At the ML-DFT (r2SCAN) level, Ag6I3Mg2Sr [Cmc21] shows a heat of formation of -0.52 eV per atom. At the ML-r2SCAN+rVV10 level, CuLi2Te4V [P-42m] shows a heat of formation of -0.56 eV per atom.